* NpBi3 [Pm-3m]: ML-r²SCAN formation enthalpy -0.3 eV/atom
* junction between potassium niobate and bismuth scandate on a (001) La0.5Y0.5Al0.25Sc0.75O3 substrate: an ML model of a dielectric-dependent hybrid + SOC (remark: this method failed a lab check) valence band offset E_v(KNbO3) − E_v(BiScO3) -0.8 eV
* In3Ni2Sc3 [P-62m, hexagonal]: ML-r²SCAN ω_p 4.1 eV
* TlFrCeF6 [P2/c]: ML-r²SCAN formation enthalpy -3.3 eV/atom
* magnesium oxide [P4/nmm, tetragonal], vacancy-mediated O self-diffusion, ion charge: -2, path: the easiest: ML-r²SCAN+rVV10 on a learned potential's paths activation energy for migration 1.6 eV
* β-Mo2N(001)/orthorhombic Si2CN4(100) interface: ML-r²SCAN+rVV10 with HSE06 band edges (remark: this method failed a lab check) φ_Bn 3.1 eV
* In0.125Al0.4375Ga0.4375P/InP on GaAs(001): ML-HSE06 + SOC (remark: this method failed a lab check) valence band offset E_v(In0.125Al0.4375Ga0.4375P) − E_v(InP) -0.3 eV
* amorphous Hf49Al29La22 oxynitride with 22% N: ML-r²SCAN+rVV10 (remark: a learned potential made the glass) Young's modulus E 127 GPa
* fcc gallium, Cr at infinite dilution: ML-r²SCAN solution energy relative to the elemental solute 0.1 eV
* niobium oxide arsenate [C2/c, monoclinic]: ML-r²SCAN optical dielectric constant 4.5
* AlInSe4Sr [P4/nbm, tetragonal]: ML-r²SCAN and r²SCAN+rVV10 static dielectric constant ε_0 10
* Br3FPu [Imma, orthorhombic]: ML-r²SCAN+rVV10 valence-band hole effective mass 2.0 m_0